# Neural-network predictions for possibly hypothetical materials (not calculations)

| formula | symmetry | method | highest polar longitudinal frequency [cm-1] |
|---|---|---|---|
| Co2Pt3O8 | Pmn21 | ML-r²SCAN+U and PBEsol+U | 690 |
| LiNb₃O₈ | P2₁ | ML-r2SCAN meta-GGA | 947 |
| Ba₃CdO₄ | C2/c | ML-r2SCAN meta-GGA | 503 |
| Sr₇Mg₄Te₂O₁₇ | Immm | ML-r²SCAN+U | 774 |